Calculated results with some random noise added

monoclinic HfO2, Ba_Hf-La_Hf by approximate HSE06 (remark: the host may rearrange around Ba_Hf–La_Hf(-1)) -> (-/3-) transition level above the valence band 1.78 eV
AlN, Hf_Al-V_N by approximate HSE06 -> (+/0) donor level above the valence band 3.1 eV
4H-SiC [P63mc], vanadium (V, which isn't a vacancy) on Si's site next to a vacancy of Si by approximate HSE06 (remark: vanadium_Si–v_Si(+1) can rearrange into a lower defect; vanadium_Si–v_Si(0) can rearrange into a lower defect; vanadium_Si–v_Si can rearrange into a lower defect) -> (+/0) donor level above the valence band 0.01 eV
HfZrO4 [Pc], Ti on Hf's site, an ordered alloy by approximate HSE06 -> (0/-) acceptor level above the valence band 3.97 eV
α-quartz SiO2 [P3221, No. 154], N_O-Cu_i by approximate HSE06 -> (+/0) donor level above the valence band 2.89 eV